# Output of a DFT surrogate

When Ag6GaSb (space group #123) is calculated with ML-DFT-HSE06, the estimated band gap is 0.00 eV.
We ran an ML model of an optimally tuned hybrid with spin-orbit coupling on Mg3ZnY8O16 (space group #115) and found that its estimated band gap is 6.15 eV.
When ErAsO3 (space group Cm) is calculated with ML-GW (G₀W₀@r2SCAN) (remark: 4f levels left out), the estimated band gap is 5.78 eV.
When BaCd2In9P7N (space group #156) is calculated with ML-DFT-HSE06, the estimated band gap is 0.00 eV.
We ran ML-DD-r2SCANH with spin-orbit coupling on Mg4HgS5 (space group #160) and found that its estimated band gap is 2.84 eV.
When Ti2Nb7O9 (space group #6) is calculated with ML-DFT-HSE06, the estimated band gap is 0.00 eV.
When Cu13Ge3MoO16 (space group #218) is calculated with ML-DFT-HSE06, the estimated band gap is 0.26 eV.
We ran ML-DFT-HSE06 on Tl2Pb2Ge2O7 (space group #164) and found that its estimated band gap is 3.61 eV.
We ran ML-DFT-HSE06 on K2Rb2Ca2US7 (space group #5) and found that its estimated band gap is 2.24 eV.
We ran ML-DFT-HSE06 on Li6CaBr8 (space group R3m) and found that its estimated band gap is 6.04 eV.
When LaYO2Te (space group I4mm) is calculated with ML-DFT-HSE06, the estimated band gap is 2.39 eV.
We ran ML-DFT-HSE06 on H16C18NO5 (space group #2) and found that its estimated band gap is 3.01 eV.
We ran ML-DFT-HSE06 on MgAg3SnPd (space group #155) and found that its estimated band gap is 0.00 eV.
We ran ML-DFT-HSE06 on NaLuP2S6 (space group P-1) and found that its estimated band gap is 3.62 eV.
When MnPdTe3 (space group #6) is calculated with ML-DFT-HSE06, the estimated band gap is 0.00 eV.
When CaSb2O5 (space group #15) is calculated with ML-DFT-HSE06, the estimated band gap is 2.77 eV.
We ran ML-DD-r2SCANH with spin-orbit coupling on Ag2CdSiTe4 (space group #82) and found that its estimated band gap is 1.45 eV.
When Tl2HgCdCl6 (space group #225) is calculated with ML-DFT-HSE06, the estimated band gap is 2.54 eV.
We ran ML-DFT-HSE06 on Rb2Pu2F7 (space group #65) and found that its estimated band gap is 0.00 eV.
We ran ML-DFT-HSE06 on Rb4Ba2SnP4 (space group #9) and found that its estimated band gap is 1.38 eV.
We ran ML-DFT-HSE06 on Sr5H20C12Se4O11 (space group #82) and found that its estimated band gap is 4.34 eV.
We ran ML-DFT-HSE06 on CrP3O9 (space group #14) and found that its estimated band gap is 5.38 eV.
When Cs4KCa3Br12 (space group #229) is calculated with ML-DFT-HSE06, the estimated band gap is 0.00 eV.
When ErLuTeSe (space group #148) is calculated with ML-DFT-HSE06 (remark: 4f levels left out), the estimated band gap is 0.00 eV.